# Predictions of a model fitted to DFT for materials that may not exist (not simulated directly)

Ra8As4OAu2 (I4/mmm), (110) surface, from the bulk band edges by ML-hybrid DFT (HSE06) -> ionization energy 2.83 eV
Al0.0625Ga0.9375As0.25P0.75/Ga0.6875Al0.3125P interface, coherently strained to (001)-oriented GaAs by ML-HSE06 + SOC (remark: this method failed a lab check) -> conduction band offset (Al0.3125Ga0.6875P relative to Al0.0625Ga0.9375As0.25P0.75) -0.17 eV
a-TaAlHfOx (Ta:Al:Hf = 73:18:9) by ML-r2SCAN+rVV10 (remark: a learned potential made the glass) -> density ρ 7.13 g/cm3
TeO3(0001)/Si2N2O(110) stack by ML-r2SCAN+rVV10 with HSE06 band edges -> valence band offset (TeO3 relative to Si2N2O) -1.18 eV
AsLaMgMo3O14 (P1, triclinic) by ML-r2SCAN+U (remark: without LO-TO splitting) -> ω_max(Γ) 980 cm^-1
amorphous Si36Mg28Y23Sc13 oxide by ML-DFT (r2SCAN) (remark: a learned potential made the glass) -> ΔEf -3.25 eV per atom
Ca4SnTe5 (P21/m, monoclinic) by ML-DFT (r2SCAN) -> electron effective mass 0.36 m₀
amorphous Mg79Ti21 oxide by ML-r2SCAN with HSE06's shift (remark: a learned potential made the glass; this method failed a lab check) -> estimated Tauc optical gap 4.46 eV
F-43m ZnSe(110) on Imma Zn2SnO4(001) [spinel (100)] by ML-r2SCAN+rVV10 with HSE06 band edges -> valence band offset (ZnSe relative to Zn2SnO4) 1.51 eV
BaMo2O8Tl2 (R-3m, rhombohedral), F substituting for O by ML-hybrid DFT (HSE06) (remark: further charges may be stable) -> (1+/0) donor level above the valence band 3.19 eV
AlMgSe4Y (Imma, orthorhombic), Cl substituting for Se by ML-r2SCAN+rVV10 with HSE06 band edges (remark: further charges may be stable) -> (1+/0) donor level above the valence band 1.34 eV
gallium (I4/mmm, tetragonal), isolated Pt solute atom by ML-DFT (r2SCAN) -> solution enthalpy referenced to the pure solute element -0.99 eV